Estimates, from a fitted model

# ML-estimated bandgap [eV]; ML-estimated enthalpy of formation [eV/atom]; ML-estimated volume per atom [Å³]; ML-estimated modulus of rigidity [GPa]; ML-estimated zero-frequency dielectric constant
BaMn$_2$SO$_7$ 2.53 -2.26 13.03 31.3 10.0
Ba3DyHoP4S16 3.26 -1.38 24.8 17.1 10.2
Zn$_2$InBiS$_5$ 1.99 -0.70 22.3 23.6 21.6
Al$_{0.13}$Zn$_{0.87}$Sb$_{0.1}$O$_{0.9}$ 2.41 -1.85 13.16 45.0 9.9
Ga$_{1.64}$Sb$_{0.36}$Te$_{0.15}$ 0.77 -0.12 23.2 25.4 29.7
Cu$_{2.07}$Zn$_{1.06}$Ge$_{0.172}$As$_{0.688}$Ga$_{0.1}$Se$_4$ 1.31 -0.41 21.9 24.1 12.5
CsBr$_{0.08}$Cl$_{0.92}$ 7.83 -2.30 36.1 9.2 6.8
F-43m CdSe$_{0.41}$O$_{0.59}$ 1.37 -1.03 19.79 19.2 12.0
SrHgSnS$_{3.92}$O$_{0.08}$ 2.65 -0.99 25.8 18.3 12.8
AgAuSe$_4$ 0.67 -0.07 23.1 16.9 18.3
NSbZn$_3$ 0.54 -0.05 16.29 34.8 27.4
Al$_{0.98}$B$_{0.02}$N 6.07 -1.63 10.30 134 9.2
Ga$_3$BN$_4$ 3.99 -0.78 10.11 135 10.2
P-6m2 Mo$_{0.82}$W$_{0.18}$S$_{0.38}$Se$_{1.62}$ 1.70 -0.79 19.76 35.2 13.5
Cs$_6$SeI$_4$ 3.92 -1.65 48.4 6.6 6.5
Zn$_6$S$_5$Br$_2$ 2.90 -1.01 21.6 21.9 9.2
Zr$_{0.9}$Ti$_{0.1}$S$_3$ 1.81 -1.56 20.4 26.0 10.6
KSb$_3$Te$_5$ 0.53 -0.30 33.9 13.7 85
Ba2ScGaO5 4.64 -3.13 15.78 52 15.6
BrOTb 5.28 -3.27 20.0 28.5 12.8
Ba$_{1.56}$Sr$_{0.44}$MnAg$_{1.86}$Se$_2$O$_2$ 1.27 -1.73 20.1 31.9 18.7
Na$_{0.5}$Ag$_{0.5}$FeW$_2$O$_8$ 2.15 -2.00 12.35 44.4 17.6
Ga$_{1.02}$Al$_{0.98}$O$_3$ 6.13 -2.86 9.35 119 11.5
ScTaS$_4$ 1.37 -1.51 21.1 26.0 32.5